Surrogate-model predictions

Within surrogate r2SCAN+rVV10, AcH₂(110) (Fm3̄m) deposited on NiSb(101̄1) (P6₃/mmc) is found to have a work of separation of 1.84 J/m².

Pm-3m LaPb3(100) on Pnma Nb2C(100) was studied in surrogate r2SCAN+rVV10, where its work of separation equals 2.44 J/m².

Within surrogate r2SCAN+rVV10, P4/nmm CaHI(001) on Pm-3m KTaO3(100) is found to have a work of separation of 0.2 J/m².

Within surrogate r2SCAN+rVV10, Pnnm CuSe2(010) on Fd-3m LuIr2(110) is found to have a work of separation of 2.99 J/m².

Within surrogate r2SCAN+rVV10, IrSi(011) (MnP type) covered by CuAu(101) (remark: this method has passed no lab check, and failed one on pairs that react) is found to have a work of separation of 2.57 J/m².

Sc-ended ScB₂(112̄1) (aluminium diboride type) covered by Ce(111) was studied in surrogate r2SCAN+rVV10 (remark: this method has passed no lab check, and failed one on pairs that react), where its work of separation equals 2.12 J/m².

YPt₂(111) (Fd3̄m) deposited on SrCaSn(100) (Pnma) was studied in surrogate r2SCAN+rVV10 (remark: this method failed a lab check: work of separation), where its work of separation equals 1.85 J/m².

ZrS(001) (P4/nmm) deposited on ZrB₁₂(100) (Fm3̄m) was studied in surrogate r2SCAN+rVV10, where its work of separation equals 2.1 J/m².

Within surrogate r2SCAN+rVV10, RuAl₂(001) (Fddd) deposited on BiOBr(001) (P4/nmm) is found to have a work of separation of 0.38 J/m².

Within surrogate r2SCAN+rVV10, P6322 Ni3N(10-11) on I-42d ZnSnSb2(100) (remark: this method failed a lab check: work of separation) is found to have a work of separation of 2.47 J/m².

Within surrogate r2SCAN+rVV10, Hf(101̄0) (P6₃/mmc) deposited on RbSmS₂(101̄1) (R3̄m) (remark: this method failed a lab check: work of separation) is found to have a work of separation of 1.71 J/m².

Within surrogate r2SCAN+rVV10, Bi₂Ru₂O₇(111) (Fd3̄m) deposited on ZrO₂(101) (P4₂/nmc) (remark: this method failed a lab check: work of separation) is found to have a work of separation of 2.26 J/m².

Co(100) (Fm3̄m) deposited on Cu₂ZnSnS₄(100) (I4̄) was studied in surrogate r2SCAN+rVV10 (remark: this method failed a lab check: work of separation), where its work of separation equals 2.2 J/m².

MgWO₄(1̄11) (wolframite type) covered by Zr(0001) was studied in surrogate r2SCAN+rVV10 (remark: this method failed a lab check: a work of adhesion's change between two substrates), where its work of separation equals 2.86 J/m².

Within surrogate r2SCAN+rVV10, YCu₅(0001) (P6/mmm) deposited on SrMg(111) (Pm3̄m) is found to have a work of separation of 2.09 J/m².

AuSn(101̄1) (P6₃/mmc) deposited on Pt(110) (Fm3̄m) was studied in surrogate r2SCAN+rVV10, where its work of separation equals 3.2 J/m².

Within surrogate r2SCAN+rVV10, RbAgO(110) (I4/mmm) deposited on AlGaN₂(100) (Pmc2₁) [wurtzite (11-20)] is found to have a work of separation of 0.64 J/m².

Ta₂Si(211) (I4/mcm) deposited on PrB₆(111) (Pm3̄m) was studied in surrogate r2SCAN+rVV10, where its work of separation equals 2.94 J/m².

Bi(0001) (R3̄m) deposited on InSbS₃(001) (Pnma) was studied in surrogate r2SCAN+rVV10 (remark: this method failed a lab check: work of separation), where its work of separation equals 0.31 J/m².

Ni₃Sn₄(001) (C2/m) deposited on C(110) (Fd3̄m) was studied in surrogate r2SCAN+rVV10 (remark: this method failed a lab check: work of separation), where its work of separation equals 2.77 J/m².

Al(111) on TiO2(001) (brookite structure) was studied in surrogate r2SCAN+rVV10 (remark: this method failed a lab check: a work of adhesion's change between two substrates), where its work of separation equals 1.27 J/m².

Within surrogate r2SCAN+rVV10, K-ended KMgF₃(001) (cubic perovskite type) covered by Sb(0001) (remark: this method failed a lab check: a work of adhesion's change between two substrates) is found to have a work of separation of 0.19 J/m².

Within surrogate r2SCAN+rVV10, ZrIr₃(100) (Pm3̄m) deposited on SrSnO₃(001) (Pnma) (remark: this method failed a lab check: work of separation) is found to have a work of separation of 2.68 J/m².

Sr₂Ru₃O₁₀(100) (C2/m) deposited on BaO₂(110) (I4/mmm) was studied in surrogate r2SCAN+rVV10 (remark: this method failed a lab check: work of separation), where its work of separation equals 1.01 J/m².

Within surrogate r2SCAN+rVV10, V₂AlC(0001) (P6₃/mmc) deposited on ZrPtGe(100) (Pnma) is found to have a work of separation of 4.04 J/m².

YTaO₄(001) (P2/c) deposited on GdGaO₃(100) (Pnma) was studied in surrogate r2SCAN+rVV10, where its work of separation equals 1.97 J/m².

Pt(001) on MoSi2(101) (molybdenum disilicide structure) was studied in surrogate r2SCAN+rVV10 (remark: this method has passed no lab check, and failed one on pairs that react), where its work of separation equals 4.75 J/m².

TaN(101̄0) (P6̄m2) deposited on CsBr(100) (Pm3̄m) was studied in surrogate r2SCAN+rVV10 (remark: this method failed a lab check: work of separation), where its work of separation equals 0.25 J/m².

Within surrogate r2SCAN+rVV10, PtSi(011) (Pnma) deposited on BaWO₄(101) (I4₁/a) (remark: this method failed a lab check: work of separation) is found to have a work of separation of 0.84 J/m².

Within surrogate r2SCAN+rVV10, YZn(100) (Pm3̄m) deposited on Cu(111) (Fm3̄m) is found to have a work of separation of 2.98 J/m².

Within surrogate r2SCAN+rVV10, Na(110) on Mo-ended Mo2B(001) (CuAl2 structure) (remark: this method has passed no lab check, and failed one on pairs that react) is found to have a work of separation of 1.43 J/m².

Within surrogate r2SCAN+rVV10, MgCu₂(100) (Fd3̄m) deposited on SiO₂(001) (P4₁2₁2) (remark: this method failed a lab check: work of separation) is found to have a work of separation of 2.99 J/m².